| compound | space group | system | theory | lattice contribution to thermal conductivity in the isotopically pure limit [W/mK] |
|---|---|---|---|---|
| HfMnW₂Se₂S₄ | P-1, no. 2 | at a temperature of 300 K | ML-r2SCAN | 5.1 |